Surrogate-model predictions

estimated r2SCAN+rVV10 gives a MoN(101̄1) [P6₃mc]/Ag(111) [Fm3̄m] junction a work of separation of 2.13 J/m².
estimated r2SCAN+rVV10 gives a TaSi₂(0001) [P6₄22]/Fe₃C(110) [Pnma] junction a work of separation of 4.62 J/m².
estimated r2SCAN+rVV10 gives a TaSi₂(0001) [P6₄22]/PdTe₂(0001) [P3̄m1] junction a work of separation of 1.49 J/m².
estimated r2SCAN+rVV10 predicts that Pt(001) deposited on BaF₂(110) (remark: this method failed a lab check: a work of adhesion's change between two substrates) has a work of separation of 0.54 J/m².